Estimated by a model fitted to DFT

{"formula": "wurtzite GaN", "case": "1NN complex of Ti substituting for Ga with Hf substituting for Ga", "xc": "ML-estimated HSE06", "remark": "shallow levels aren't counted", "ε(+2/+1) referenced to the valence band edge [eV]": 2.32}
{"formula": "monoclinic ZrO2", "case": "one Nb atom in place of a host Zr atom with S on the O sublattice as its nearest neighbour", "xc": "ML-estimated HSE06", "remark": "shallow levels aren't counted", "thermodynamic charge transition level (-1/-2) from the valence band [eV]": 5.17}
{"formula": "LiTaO3", "case": "In on interstitial sites carrying total charge +1, rhombohedral", "xc": "surrogate r2SCAN", "activation energy for migration [eV]": 1.2}
{"formula": "β-Si3N4", "sg": "P63/m", "case": "Nb-on-Si substitution as a nearest neighbour of a single Te atom replacing N", "xc": "ML-predicted HSE06", "remark": "shallow levels aren't counted", "transition level for -2/-3 relative to the VBM [eV]": 5.72}
{"formula": "3C-SiC", "case": "Ge on Si's site next to a vacancy of C", "xc": "ML-HSE06", "remark": "shallow levels aren't counted", "+2/+1 level, VBM-referenced [eV]": 1.7}
{"formula": "zinc-blende GaP", "sg": "F-43m", "case": "Se_P-V_Ga complex", "xc": "estimated HSE06", "charge-conserving binding energy for Se_P(+1) + v_Ga(-1) → Se_P–v_Ga(0) [eV]": 1.12}
{"formula": "wurtzite AlN", "sg": "P63mc", "case": "one Ag atom in place of a host Al atom in the first coordination shell of S at a site normally held by N", "xc": "ML-predicted HSE06", "remark": "shallow levels aren't counted", "+1/0 charge-state transition energy above the VBM [eV]": 0.72}
{"formula": "wurtzite ZnO", "case": "Li_Zn-F_i complex", "xc": "ML-predicted HSE06", "remark": "shallow levels aren't counted", "position of the 0/-1 level above the VBM [eV]": 0.95}
{"formula": "2H-MoS2", "case": "Se on S's site next to Si on Mo's site", "xc": "estimated HSE06", "neutral binding energy [eV]": -0.02}
{"formula": "cubic BAs", "sg": "F-43m", "case": "nearest-neighbour configuration of Al occupying one B site and the Al-on-B substitution", "xc": "estimated HSE06", "energy gain upon Al_B(0) + Al_B(0) → Al_B–Al_B(0) [eV]": -0.14}
{"formula": "low quartz (SiO2)", "case": "1NN complex of a single S atom replacing O with Zn occupying one Si site", "xc": "estimated HSE06", "binding energy associated with S_O(+2) + Zn_Si(+1) → S_O–Zn_Si(+3) [eV]": 6.44}
{"formula": "β-Ga2O3", "sg": "C2/m", "case": "single S atom replacing O paired with the Nb-on-Ga substitution at nearest-neighbour distance", "xc": "ML-predicted HSE06", "remark": "shallow levels aren't counted", "E(+2/+1) − E_VBM [eV]": 2.71}
{"formula": "crystalline InGaZnO4, with Ga and Zn ordered in rows", "case": "extra, interstitial Li atom beside Nb replacing a Zn atom", "xc": "ML-HSE06", "remark": "shallow levels aren't counted", "ε(+3/+2) referenced to the valence band edge [eV]": 2.27}
{"formula": "zinc-blende InP", "sg": "F-43m", "case": "Ti_In-Zn_In complex", "xc": "estimated HSE06", "remark": "shallow levels aren't counted", "E(0/-1) − E_VBM [eV]": 1.32}
{"formula": "monoclinic HfO2", "case": "I occupying one O site immediately neighbouring C on the O sublattice", "xc": "ML-HSE06", "binding energy of the neutral pair [eV]": 3.55}
{"formula": "alpha-Al2O3", "sg": "R-3c", "case": "Zr on the Al sublattice directly beside the Li-on-Al substitution", "xc": "ML-estimated HSE06", "binding energy of the pair in charge state 0 [eV]": 0.95}
{"formula": "In0.5Ga0.5As, with In and Ga in alternate (001) planes (the real alloy is mostly random)", "case": "B occupying one In site as a nearest neighbour of Ca substituting for Ga", "xc": "surrogate HSE06", "binding energy (positive if they attract) (Fermi level at the conduction band's bottom) [eV]": 0.36}
{"formula": "zinc-blende AlAs", "case": "Nb on the Al site paired with a Al vacancy in the -1 charge state", "xc": "estimated HSE06", "kinetic barrier to long-range diffusion [eV]": 2.07}
{"formula": "diamond cubic Si", "case": "Pt on Si's site next to interstitial N", "xc": "ML-estimated HSE06", "fixed-charge binding energy for Pt_Si(0) + N_i(+1) → Pt_Si–N_i(+1) [eV]": 1.31}
{"formula": "Co", "sg": "P63/mmc", "case": "vacancy-mediated Hf_Co (V_Co partner), hcp", "xc": "ML-predicted r2SCAN", "diffusion barrier [eV]": 1.1}
{"formula": "TiO2", "sg": "I41/amd", "case": "mobile interstitial Co, q = +2, anatase", "xc": "ML-predicted r2SCAN", "rate-limiting migration barrier [eV]": 0.83}
{"formula": "wurtzite BeO", "sg": "P63mc", "case": "As_O-H_i complex", "xc": "ML-estimated HSE06", "remark": "shallow levels aren't counted", "thermodynamic charge transition level (0/-2) from the valence band [eV]": 6.99}
{"formula": "Hf0.5Zr0.5O2 in hafnia's polar orthorhombic form, with Hf and Zr in alternate (001) planes", "case": "F occupying one O site paired with Si substituting for Hf at nearest-neighbour distance", "xc": "estimated HSE06", "remark": "shallow levels aren't counted", "transition level above valence band (-1/-3) [eV]": 5.24}
{"formula": "cubic Y2O3", "sg": "Ia-3", "case": "Ga_O substitution paired with silicon substituting for yttrium", "xc": "estimated HSE06", "pair binding energy for a Fermi level at mid-gap [eV]": 2.05}